Task: estimate the ML-r2SCAN with HSE06 band edges result for a Ge self-interstitial in In2PtGeS5 (space group #12) (remark: further charges may be stable).
Answer: trap level Et − Ev (0/−1) 1.23 eV

Task: estimate the ML-r2SCAN result for PdCaGe2 (space group #166).
Answer: intraband plasma frequency 4.51 eV

Q: What does ML-r2SCAN+rVV10 give for bilayer CaCl2(H2O)2 (remark: this method failed a lab check)?
A: The ideal work of separation is 0.410 J m-2.

Task: estimate the ML-r2SCAN result for AgPtNiFe (space group #47).
Answer: intraband plasma frequency 5.85 eV

Task: estimate the ML-r2SCAN+rVV10 result for Ga(010) on top of PbWO4(101) (remark: this method failed a lab check).
Answer: work of separation W_sep 0.50 J m-2

Task: estimate the ML-HSE06 with spin–orbit coupling result for the InAs1−xPx (x = 0.1875)/InAs interface (substrate: InP(001)) (remark: this method failed a lab check).
Answer: ΔEc (InAs relative to InAs0.8125P0.1875) -0.09 eV

Q: What does ML-r2SCAN+rVV10 with HSE06 band edges give for Fe(110) on Zr-ended SrZrO3(010) (orthorhombic perovskite structure)?
A: The ΦBn is 1.78 eV.

Task: estimate the ML-r2SCAN with HSE06 band edges result for Zr5Te4/O-terminated diamond(111) (remark: this method failed a lab check).
Answer: ΦBn 3.25 eV

Q: What does ML-HSEsol give for In5As3Te3 (space group #8)?
A: The estimated energy gap is 0.61 eV.

Q: What does ML-r2SCAN give for the (201) surface of TiCu4Ga (space group Cmmm)?
A: The work function is 4.50 eV.

Q: What does ML-r2SCAN+rVV10 and HSE06 give for C11H15N3O4S (space group #2)?
A: The high-frequency relative permittivity is 2.83.

Q: What does ML-r2SCAN+rVV10 give for Mo16Mg2Li (space group #160)?
A: The shear modulus G is 92 GPa.

Q: What does ML-DD-RSH-CAM with spin-orbit coupling give for Bi2O2S (bismuth oxysulfide) (space group #164)?
A: The estimated energy gap is 1.55 eV.

Task: estimate the ML-HSE06 result for NaBiTe2 (space group I41/amd).
Answer: estimated energy gap 0.91 eV

Task: estimate the ML-rev-vdW-DF2 result for AgDySe2 (space group #109).
Answer: enthalpy of formation -1.24 eV/atom

Task: estimate the ML-RPBE result for the (001) Au2Pd2Hg2BaCs6 surface (space group #123).
Answer: hydrogen adsorption energy calculated with the RPBE functional 0.08 eV